Machine-learning estimates, not calculations

Pnma Pt2Ge3(001) deposited on P63mc InN(10-10) was studied in ML-predicted r2SCAN+rVV10 (remark: this method failed a lab check: work of separation), where its W_sep equals 2.39 J/m2.